According to ML-r²SCAN, crystalline Ir3Hf on top of a-HfO2 (remark: a learned potential made the glass; this method failed a lab check) has an effective work function of 4.42 eV. At the ML-r²SCAN level, Bi(BI4)3 in P6_3/m (remark: without LO-TO splitting) shows a top optical phonon of 628 cm-1. According to ML-r²SCAN, the (131) surface plane of Zr6N5 (zirconium nitride) in C2/m has a work function of 2.58 eV. At the ML-r²SCAN level, TlGeSbO6 in P4_2nm (remark: without LO-TO splitting) shows a top optical phonon of 780 cm-1. According to ML-r²SCAN, the Ti-Nb-Mn compound TiNbMn4 in P321 has a shear modulus of 83 GPa. According to ML-r²SCAN+rVV10, K6Mg3Ge3Se4S8 in C2/m has a mean electron mass of 0.78 m_e. According to ML-HSE06 + spin-orbit coupling, Ge0.15625Si0.84375/Si0.40625Ge0.5625Sn0.03125 (substrate: GaAs(110)) (remark: this method failed a lab check) has an electron barrier from the first layer into the second of 0.30 eV. At the ML-r²SCAN level, the (100) surface plane of W3GaC2 (tungsten gallium carbide) in Fm-3m shows a work function of 4.31 eV. According to ML-r²SCAN, the La-Hf-Zn compound LaHfZn2 in P1 has an energy of formation of -0.24 eV/atom. At the ML-r²SCAN level, melt-quenched amorphous Si0.58Al0.25Mg0.17O1.705 (remark: a learned potential made the glass) shows a predicted gap with tail states of 4.48 eV. According to ML-r²SCAN+rVV10 with HSE06 band edges, P42/mnm MgF2(110) on P4/nmm SnO(001) has a valence offset (film less substrate) of -6.70 eV. At the ML-r²SCAN+rVV10 level, the OsO2(101) (rutile type)–Co(0001) interface (remark: this method failed a lab check) shows a work of separation of 2.80 J/m².